Output of a DFT surrogate for known or invented materials

Compound; Space group; Functional; Drude plasma energy ħΩ_p [eV]
Ti16Si4Au3N16; R-3m; ML-DFT-r2SCAN; 3.2
BiTlO4; P2/c; ML-DFT-r2SCAN; 0.7
ScY3CaSe3; Imm2; ML-DFT-r2SCAN; 2.4
Zn11AgHf; C2/m; ML-DFT-r2SCAN; 5.1
Co24Ti5; I-43m; ML-DFT-r2SCAN; 2.6
YZrN; Cmcm; ML-DFT-r2SCAN; 3.3
Ta3VC2Se2; P3m1; ML-DFT-r2SCAN; 3.7
Si5GaRh2; Pbam; ML-DFT-r2SCAN; 3.5